Machine-learning estimates, not calculations

CuS₂(110) on CaZrO₃(100) / estimated r²SCAN+rVV10 (remark: this method failed a lab check: work of separation) / work of separation (WoS): 1.15 J/m^2
YPd₃(100) on Cs(100) / estimated r²SCAN+rVV10 / work of separation (WoS): 1.4 J/m^2
PrCd(110) on Pd(111) / estimated r²SCAN+rVV10 / work of separation (WoS): 3.79 J/m^2
P63/mmc AuSn(0001) on P-3m1 La2O3(01-11) / estimated r²SCAN+rVV10 (remark: this method failed a lab check: work of separation) / work of separation (WoS): 0.92 J/m^2
Fm-3m Co(110) on Cmcm CaSO4(001) / estimated r²SCAN+rVV10 (remark: this method failed a lab check: work of separation) / work of separation (WoS): 0.58 J/m^2
monoclinic MoO₂(101̄) on trigonal SiO₂(101̄0) / estimated r²SCAN+rVV10 (remark: this method failed a lab check: work of separation) / work of separation (WoS): 3.17 J/m^2
SrHg(110) on YGe(010) / estimated r²SCAN+rVV10 / work of separation (WoS): 1.42 J/m^2
AcH₂(110) on VN(100) / estimated r²SCAN+rVV10 / work of separation (WoS): 1.45 J/m^2